These calculated values have been blurred a little, so none is exact

Task: estimate the approximate HSE06 result for a complex of substitutional S on the Si sublattice and a Ni_i interstitial in silicon (remark: S_Si–Ni_i(-1) has rearranged away from the named sites).
Answer: 0/-1 level below the conduction band minimum 0.22 eV

Q: What does approximate HSE06 give for a vacant aluminum site in cubic AlAs (remark: v_Al(+1) can rearrange into a lower defect; v_Al can rearrange into a lower defect)?
A: The transition level below conduction band (+1/0) is 2.59 eV.